Values estimated by a neural network for known or invented materials:

Calculations on CuHg3AlTeS4 (P1) with ML-r2SCAN+rVV10 yield a B0 of 60 GPa.